Estimated by a model fitted to DFT

Calculations on the Ti2AlN(0001)/Hf2Ge(211) interface with surrogate r²SCAN+rVV10 yield a work per unit area to separate the interface into two free surfaces of 4.06 J/m2. With surrogate r²SCAN+rVV10, we obtain for the Co(0001)–β-NaFeO2-type LiGaO2(010) interface (remark: this method failed a lab check: a work of adhesion's change between two substrates) a reversible work per unit area to separate the interface into two free surfaces of 1.67 J/m2. With surrogate r²SCAN+rVV10, we obtain for the SrHg(110)/CaNb2O4(010) interface (remark: this method failed a lab check: work of separation) a work per unit area to separate the interface into two free surfaces of 1.07 J/m2. With surrogate r²SCAN+rVV10, we obtain for the Hf3AlN(001)/Zr5Al3C(10-10) interface a work per unit area to separate the interface into two free surfaces of 2.96 J/m2.